## Ag3Na3Rb2Br8 [No. 121]
ML-r2SCAN+rVV10 results
cohesive energy of the solid: 2.94 eV/atom

## hexagonal PdTe(10-10)/bcc Nb(110) stack
ML-r2SCAN+rVV10 results
contact potential difference Φ(PdTe) − Φ(Nb): 0.24 eV

## GeAs4Se7 [No. 164]
ML-r2SCAN+rVV10 results
largest phonon DOS gap: 5 cm^-1

## Pu3ThK3S8 [No. 166]
ML-r2SCAN meta-GGA results
Js: 0.415 T